# Properties predicted by machine learning for possibly hypothetical materials

| crystal | symmetry | functional | magnetic moment [Bohr magnetons per atom] |
|---|---|---|---|
| orthorhombic Ca5Nb5O17 | Pnnm | ML-DFT (r2SCAN) | 0.00 |
| rhombohedral HgO2Sr | R-3m | ML-r2SCANh | 0.00 |
| Ti7Ru3Pt6N3 | Pm-3m | ML-DFT (r2SCAN) | 0.00 |
| SbTh2S4 | P21 | ML-DFT (r2SCAN) | 0.00 |